Learned estimates of DFT results:

With ML-r2SCAN+rVV10 with HSE06 band edges, we obtain for the tetragonal BaMoO$_{4}$(001)/tetragonal AlInP$_{2}$(100) [zincblende (110)] heterointerface a ΔE$_{v}$ (BaMoO$_{4}$ relative to AlInP$_{2}$) of -3.7 eV.

Calculations on Sr$_{2}$RhTaO$_{6}$ (space group P6$_{3}$/mmc) with ML-r2SCAN yield an E$_{form}$ of -2.7 eV atom⁻¹.

With ML-rev-vdW-DF2, we obtain for TlAsS3 (space group Cmc21) an E$_{form}$ of -0.2 eV atom⁻¹.

With ML-r2SCAN, we obtain for hafnium pyrovanadate (HfV$_{2}$O$_{7}$) (space group C2/c) a direction-averaged phonon thermal conductivity of the isotopically pure crystal at room temperature from the Boltzmann transport equation with r2SCAN of 2.7 W/(m·K).

With ML-r2SCAN+rVV10, we obtain for Mn(NH2)2Cl2 (space group C2/m) a hole mass of 2.7 m_e.

With ML-RPBE, we obtain for the (101) surface of NdCr2Si2C (space group P4/mmm) an adsorption energy of atomic hydrogen at the GGA-RPBE level of -0.5 eV.

With ML-r2SCAN+rVV10, we obtain for glassy Si$_{28.5}$Mg$_{11.6}$O$_{42.5}$N$_{17.4}$ (remark: a learned potential made the glass) a Young's modulus (Y) of 124 GPa.

With ML-r2SCAN, we obtain for monoclinic SrCaY8Th2C15 (space group P2/m) a K$_{0}$ of 93 GPa.

With ML-r2SCAN with HSE06 band edges, we obtain for Nb3Ir on Si(111), with segregated Ga (remark: this method failed a lab check) an n-SBH of 0.5 eV.

With ML-r2SCAN, we obtain for the (001) Sc$_{4}$O$_{5}$ surface (space group I4/m) an electron work function of 2.0 eV.

With ML-HSE06, we obtain for the neutral oxygen vacancy in GdSc$_{3}$O$_{6}$ (space group Pbca) (μ_O at the O-rich limit) an E$_{f}$ of 6.5 eV.

With ML-r2SCAN, we obtain for La$_{3}$Cu$_{3}$RhC$_{28}$ (space group P6$_{3}$/mmc) an average linear thermal expansivity at room temperature of 7 ppm/K.